Neural-network predictions for materials that may not exist (not first-principles results)

compound; space group; case; functional; ionization potential [eV]
(001)-oriented C9H10ScNO3 surface; P2_1, No. 4; from the bulk band edges; ML-HSE06; 6.48
Li2MgAl2S5; P21; (201) surface, from the bulk band edges; ML-HSE06; 7.25
LiMg7V17PS3O44; P-1; (011) surface, from the bulk band edges; ML-r²SCAN+U; 5.60
(100)-oriented Na2Ca2Si4O11 surface; P-1, No. 2; from the bulk band edges; ML-r2SCAN; 6.91